Values estimated by a neural network for known or invented materials (not calculations):

1. Hf2Cr2C3 (space group C2/m): ML-r²SCAN shear elastic modulus 136 GPa
2. cubic HoRuP (space group P-43m, No. 215): ML-r²SCAN B_0 149 GPa
3. RuGa/Si(111): ML-r²SCAN γ_int -0.05 J/m^2
4. Sb(0001)/sinoite-type Si2N2O(110): ML-r2SCAN+rVV10 (remark: this method failed a lab check) interfacial cleavage energy 0.53 J/m^2
5. ZrTaRh2 (space group Amm2): ML-r²SCAN shear elastic modulus 55 GPa
6. Ag(110)/orthorhombic BiVO4(001) interface: ML-r2SCAN+rVV10 with HSE06 band edges (remark: this method failed a lab check) Schottky barrier to the conduction band 0.27 eV
7. (11-20) hexagonal SrAg5 surface (space group P6/mmm, No. 191): ML-r2SCAN+rVV10 specific surface energy 1.05 J/m^2
8. ruthenium in gold at 500 K: ML-r²SCAN Gibbs energy of GB segregation -0.10 eV
9. (001) monoclinic calcium molybdate surface (space group P2/c, No. 13): ML-r²SCAN specific surface energy 0.57 J/m^2
10. Pb6InTe8 (space group R-3): ML-HSE06 estimated band gap 0.00 eV
11. trigonal SrCaMg2Ge2 (space group P-3m1, No. 164): ML-r²SCAN (remark: without LO-TO splitting) highest-frequency Γ mode without LO–TO splitting 290 cm-1
12. NaAuC2 (space group P4/mmm), Cu on C's site: ML-HSE06 (remark: further charges may be stable) (−1/0) level relative to the valence band maximum 1.48 eV
13. CoAl(110)/orthorhombic perovskite-type LaGaO3(010): ML-r2SCAN+rVV10 (remark: this method failed a lab check) interfacial cleavage energy 2.34 J/m^2
14. a-Pb18Sb35Se7Zr40: ML-r2SCAN+rVV10 (remark: a learned potential made the glass) Young's modulus of elasticity 56 GPa
15. a-Si0.41B0.31Ge0.21Li0.07O1.74: ML-r2SCAN+rVV10 (remark: a learned potential made the glass) formation energy per atom -2.52 eV per atom
16. (101) orthorhombic BeRh2O4 surface (space group Pnma, No. 62): ML-r²SCAN E_vac − E_VBM 4.94 eV